Q: What does ML-r2SCAN+rVV10 give for Ir(111) in contact with BaWO4(001) (remark: this method failed a lab check)?
A: The work of separation is 0.74 J/m^2.

Q: What does ML-DFT (r2SCAN) give for the LiBiSe2(10-14) surface in #166?
A: The E_vac − E_VBM is 4.94 eV.